# Neural-network predictions for real and hypothetical materials (not first-principles results)

When InGeSe3 (R-3) (temp. 300 K) is calculated with ML-r²SCAN+rVV10, the 90% thermal conductivity accumulation frequency is 71.2 cm⁻¹.

We ran ML-r2SCAN on GdAsO3 (P2_1/m) (temp. 300 K) and found that its 90% thermal conductivity accumulation frequency is 210 cm⁻¹.

We ran ML-r2SCAN on NaZnGaSe3 (Cm) (temp. 300 K) and found that its 90% thermal conductivity accumulation frequency is 97 cm⁻¹.

When Au4SrP10 (R3m) (temp. 300 K) is calculated with ML-r2SCAN, the 90% thermal conductivity accumulation frequency is 222 cm⁻¹.

We ran ML-r2SCAN on Tl6WO6 (P6_3/mmc) (temp. 300 K) and found that its 90% thermal conductivity accumulation frequency is 132 cm⁻¹.

When TaSbO4 (I4_1md) (temp. 300 K) is calculated with ML-r2SCAN, the 90% thermal conductivity accumulation frequency is 228 cm⁻¹.

We ran ML-r²SCAN+rVV10 on Na9Al3Sb2As4 (Ibam) (temp. 300 K) and found that its 90% thermal conductivity accumulation frequency is 139 cm⁻¹.

We ran ML-r2SCAN on CaMgO2F2 (C2/m) (temp. 300 K) and found that its 90% thermal conductivity accumulation frequency is 265 cm⁻¹.

We ran ML-r2SCAN on Sr2InAlO5 (Cmc2_1) (temp. 300 K) and found that its 90% thermal conductivity accumulation frequency is 215 cm⁻¹.

We ran ML-r²SCAN+rVV10 on Ba4CaTe5 (R-3m) (at 300 K) and found that its 90% thermal conductivity accumulation frequency is 83 cm⁻¹.

When SrH2 (Pnma) (at 300 K) is calculated with ML-r2SCAN, the 90% thermal conductivity accumulation frequency is 136 cm⁻¹.

When ZnGa10O16 (Pm-3) (temp. 300 K) is calculated with ML-r²SCAN+U, the 90% thermal conductivity accumulation frequency is 157 cm⁻¹.